Values estimated by a neural network (not calculations):

## LiBe7SiB3O14 (space group C2)
ML-r2SCAN results
conduction-band effective mass: 0.6 m₀

## trigonal GaSiAsSe (space group P$\bar{3}$m1)
ML-r2SCAN results
conduction-band effective mass: 0.4 m₀

## monoclinic NpSn$_{2}$F$_{8}$ (space group C2/m)
ML-r2SCAN+rVV10 results
conduction-band effective mass: 30 m₀

## triclinic UV$_{2}$O$_{7}$(SeO$_{3}$) (space group P$\bar{1}$)
ML-r2SCAN+rVV10 results
conduction-band effective mass: 12 m₀

## monoclinic MgZnNi$_{4}$O$_{8}$ (space group C2/m)
ML-r2SCAN+U results
conduction-band effective mass: 1.2 m₀

## Na2GeSe3 (space group P21/c)
ML-r2SCAN results
conduction-band effective mass: 0.5 m₀

## monoclinic AgSi$_{2}$AlO$_{6}$ (space group C2/c)
ML-r2SCAN results
conduction-band effective mass: 0.5 m₀

## monoclinic Sr$_{9}$Cu$_{2}$Zn$_{4}$O$_{14}$ (space group C2/m)
ML-r2SCAN results
conduction-band effective mass: 0.5 m₀

## MgSc2Ti2O8 (space group Cc)
ML-r2SCAN, without spin-orbit coupling, over all directions results
conduction-band effective mass: 5 m₀

## hexagonal NaZnP (space group P6$_{3}$/mmc)
ML-r2SCAN results
conduction-band effective mass: 0.3 m₀

## monoclinic C$_{13}$H$_{17}$N$_{3}$O (amidopyrine) (space group Cc)
ML-r2SCAN+rVV10 results
conduction-band effective mass: 6 m₀

## triclinic SrBiVO$_{5}$ (space group P1)
ML-r2SCAN+rVV10 results
conduction-band effective mass: 3 m₀

## Mg4Te3Br2 (space group P-1)
ML-r2SCAN+rVV10 results
conduction-band effective mass: 0.4 m₀

## Ba5TiZnO8 (space group P21)
ML-r2SCAN results
conduction-band effective mass: 0.9 m₀

## monoclinic Ba$_{3}$Ti$_{20}$O$_{40}$ (space group C2/m)
ML-r2SCAN+U results
conduction-band effective mass: 13 m₀

## tetragonal Cs$_{2}$NpS$_{2}$Cl$_{2}$ (space group I4/mmm)
ML-r2SCAN+rVV10 results
conduction-band effective mass: 4 m₀

## orthorhombic C$_{5}$H$_{8}$Cu$_{2}$N$_{4}$ (space group Pna2$_{1}$)
ML-r2SCAN+rVV10 results
conduction-band effective mass: 1.9 m₀

## triclinic Sr$_{17}$Ti$_{6}$Nb$_{6}$S$_{15}$O$_{29}$ (space group P$\bar{1}$)
ML-r2SCAN results
conduction-band effective mass: 1.1 m₀

## triclinic Rb$_{4}$Pu$_{2}$At$_{3}$BrCl$_{8}$ (space group P$\bar{1}$)
ML-r2SCAN+rVV10 results
conduction-band effective mass: 21 m₀

## monoclinic Rb$_{2}$Sc$_{2}$NpO$_{6}$ (space group C2/m)
ML-r2SCAN+rVV10 results
conduction-band effective mass: 8 m₀

## monoclinic Ac$_{2}$PdO$_{6}$ (space group P2$_{1}$/c)
ML-r2SCAN results
conduction-band effective mass: 8 m₀

## tetragonal Cs$_{2}$InSe$_{2}$I (space group I$\bar{4}$m2)
ML-r2SCAN+rVV10 results
conduction-band effective mass: 0.3 m₀

## monoclinic Rb$_{3}$K$_{2}$InI$_{6}$ (space group C2/m)
ML-r2SCAN+rVV10 results
conduction-band effective mass: 0.7 m₀

## triclinic K$_{5}$La$_{3}$Sc$_{2}$Mo$_{10}$O$_{40}$ (space group P1)
ML-r2SCAN results
conduction-band effective mass: 11 m₀